- LiEuB3S6 (space group #9): ML-DFT (r2SCAN) magnetisation 0.40 T